Learned estimates of DFT results (not calculations).

Calculations on amorphous Se61Li39 oxide with ML-r2SCAN meta-GGA (remark: a learned potential made the glass) yield a static relative permittivity of 8.7.
Calculations on amorphous Hf75Lu16Al9 oxynitride with 6% N with ML-r2SCAN meta-GGA (remark: a learned potential made the glass) yield a static relative permittivity of 18.3.